Au2FeSb (space group P21/m) by ML-r²SCAN → enthalpy of formation 0.12 eV atom⁻¹
PdSc–a-ZrO₂ interface by ML-r²SCAN (remark: a learned potential made the glass) → W_sep (unrelaxed) 3.52 J/m2